Estimates, from a fitted model

Columns: ML-estimated band gap [electron-volts]; ML-estimated formation enthalpy [eV/at.]; ML-estimated mean atomic volume [Å³]; ML-estimated modulus of rigidity [GPa]
LiF0.98Cl0.02 is 12.3 -3.19 8.50 46.9
SiH6C2S is 5.7 -0.21 12.26 4.66
Nb2Tl3CuS12 is 1.2 -0.56 23.6 14.2
CsPbBr0.72Cl2.28 is 2.8 -1.61 35.6 8.4
KSb2PO10 is 3.8 -1.72 14.77 28.9
HfTeH2O6 is 3.9 -1.91 10.53 63
Ba2Sr2P2O is 1.4 -1.75 28.2 28.7
Sr6Cu2Pt9SO28 is 1.7 -1.51 13.62 38.8